Estimates from a network trained on simulations for real and hypothetical materials (not calculations):

Within ML-r²SCAN+rVV10, the (42-1) surface of LaSmSiO5 [C2/c] (remark: 4f levels left out) is found to have an ionization potential of 6.0 eV. monolayer WSe2 on RuO2(110) was studied in ML-r²SCAN+rVV10 with HSE06 band edges (remark: this method failed a lab check), where its electron barrier equals 1.6 eV. Ag3Al6Ga2 [P2/m, No. 10] was studied in ML-DFT-r2SCAN, where its shear modulus equals 26 GPa. the Al2Ba6Ge3O13Sr (101) surface [Cc, No. 9] (from the bulk band edges) was studied in ML-DFT-HSE06, where its ionization potential equals 4.3 eV. Within an ML model of the study of a defect (r²SCAN+rVV10, against HSE06's band edges, with one trapped carrier's self-interaction removed), As_Se in ordered MgTe0.5Se0.5 [P-4m2, No. 115] (remark: further charges may be stable) is found to have a defect's formation energy in mid-gap, under the growth that favours it of 0.7 eV. Within ML-HSE06 with spin–orbit coupling, Cd0.9375Zn0.0625Te/CdTe, (001) orientation, at the in-plane lattice constant of CdTe (remark: this method failed a lab check) is found to have a hole barrier from the first layer into the second of 0.0 eV. TlH26C32N5O10 [Pnma, No. 62] was studied in ML-r²SCAN+rVV10, where its hole mass equals 8 m_e. a largely disordered SrTa gate electrode on Al2O3, interfacial oxygen 2 nm⁻² was studied in ML-DFT-r2SCAN (remark: a learned potential made the glass; this method failed a lab check), where its effective work function equals 3.1 eV. N_i in N2O3Zr3 [Cm, No. 8] was studied in ML-r²SCAN with HSE06 band edges (remark: further charges may be stable), where its transition level above valence band (0/-1) equals 1.8 eV. In8Al23BP32 [P-42m] was studied in ML-DFT-r2SCAN, where its predicted band gap equals 1.9 eV. Al2GeIr4PdRb [P4/nmm, No. 129] was studied in ML-DFT-HSE06, where its predicted band gap equals 0.0 eV. Sc on Ga's site in Ag2GaAlTe4 [I-4] was studied in ML-DD-RSH-CAM (remark: further charges may be stable), where its transition level above valence band (0/-1) equals 1.7 eV. an AlAs (110) (F-43m)/4H SiC (0001)A stack, lattice match 2 was studied in ML-r²SCAN+rVV10 (remark: this method failed a lab check), where its work of separation equals 2.4 J/m². the GaLa2Rh3 (10-12) surface [P-3m1, No. 164] was studied in ML-DFT-r2SCAN, where its work function equals 3.0 eV. the CoBr2Cl homobilayer was studied in ML-r²SCAN+rVV10 (remark: this method failed a lab check), where its work of separation equals 0.22 J/m². Within ML-DFT-r2SCAN, a-TiAlOx (Ti:Al = 78:22) (remark: a learned potential made the glass) is found to have a static dielectric constant of 25.